Estimates for ideal, clean interfaces

ilmenite-type CaSnO3 (0001)/BeO (0001)A stack by ML-predicted r²SCAN+rVV10 => work of separation 2.7 J/m²
TaRu (110)/Ti3AlC2 (0001) stack by ML-predicted r²SCAN+rVV10 => work of separation 5 J/m²
Fddd TiSi2(111) on Pm-3m ScPd3(100) by ML-predicted r²SCAN+rVV10 => work of separation 3.62 J/m²
Pb (001) on top of B-terminated VB2 (0001) by ML-predicted r²SCAN+rVV10 (remark: this method has passed no lab check, and failed one on pairs that react) => work of separation 1.55 J/m²
monoclinic MoO2 (10-1)/TiSb2 (112) stack by ML-predicted r²SCAN+rVV10 => work of separation 1.63 J/m²
LaYO3 (100)/BeS (110) stack by ML-predicted r²SCAN+rVV10 => work of separation 1.44 J/m²
CuAu (001)/RuSi (100) stack by ML-predicted r²SCAN+rVV10 (remark: this method failed a lab check: work of separation) => work of separation 3.54 J/m²
Na (110)/CoGa3 (111) stack by ML-predicted r²SCAN+rVV10 => work of separation 1.24 J/m²
MnPt (101)/NbIr3 (111) stack by ML-predicted r²SCAN+rVV10 => work of separation 4.79 J/m²
TiB2 (0001)/YAlO3 (110) stack by ML-predicted r²SCAN+rVV10 (remark: this method failed a lab check: work of separation) => work of separation 2.6 J/m²
Pnma PtSi(101) on Im-3m Li(111) by ML-predicted r²SCAN+rVV10 => work of separation 2.65 J/m²
RuAl(110) on HfC(001) (rock salt structure) by ML-predicted r²SCAN+rVV10 (remark: this method has passed no lab check, and failed one on pairs that react) => work of separation 3.14 J/m²